Surrogate-model predictions for materials that may not exist.

1. interface of Ge0.9375Sn0.0625 with Si0.71875Ge0.28125, coherently strained to (110)-oriented Si0.5Ge0.5: ML-HSE06 + SOC (remark: this method failed a lab check) ΔE_v (Ge0.9375Sn0.0625 relative to Si0.71875Ge0.28125) 0.82 eV
2. SnV2Se4 (0001) surface (space group R-3m, #166): ML-r2SCAN+rVV10 electron work function 5.38 eV
3. amorphous SiO2/HfO2 interface modified by an oxide layer of 50 at.% Dy and 50 at.% Lu on a cation basis: ML-DFT-r2SCAN (remark: a learned potential made the glass; this method failed a lab check; the HfO2 is largely crystalline) threshold voltage shift -0.309 V
4. Cu2CdSnSe2S2 (space group Fmm2, #42), Pt(Sn), in the growth regime where the defect forms most readily: ML-r2SCAN with HSE06 band edges (remark: further charges may be stable) defect formation energy at mid-gap 2.35 eV
5. TaCoNiAl (space group Pmmm, #47): ML-DFT-r2SCAN modulus of elasticity in shear 89 GPa
6. Dy3MnGaS7 (space group P63, #173), T = 300 K: ML-DFT-r2SCAN isotopically pure κ_ph 1.62 W m-1 K-1
7. interface of In0.0625Ga0.9375As0.9375P0.0625 with Si, coherently strained to (110)-oriented Si0.25Ge0.75: ML-HSE06 + SOC (remark: this method failed a lab check) ΔE_c (Si relative to In0.0625Ga0.9375As0.9375P0.0625) -0.39 eV
8. RuPt3 (space group Pm-3m, #221), Pt diffusion via vacancies, path: the easiest: ML-r2SCAN on a learned potential's paths activation barrier for hopping 1.40 eV
9. Sr3As14 (space group P21/c, #14), Sn(As): ML-DFT-HSE06 (remark: further charges may be stable) (−/0) acceptor level above the valence band 0.33 eV
10. amorphous Ta52Ti27Al21 oxide: an ML model of a learned potential density 5.51 g/cc
11. film of Fm-3m HgF2 (100) on R-3m Ti8C5 (01-12): ML-r2SCAN+rVV10 (remark: this method failed a lab check) work of interfacial separation 4.72 J m-2
12. Ba2Si (space group Pnma, #62), neutral V(Ba), Ba-rich limit: ML-DFT-r2SCAN E_form 1.91 eV